ML estimates for real and hypothetical materials (not simulated directly)

Task: estimate the ML-r2SCAN meta-GGA result for a-Ge66Ta4Zr30 (remark: a learned potential made the glass).
Answer: density ρ 6.92 g/cm³

Task: estimate the ML-r²SCAN+rVV10 result for Ca3O2F2 (C2/m).
Answer: hole effective mass mh* 3.5 m₀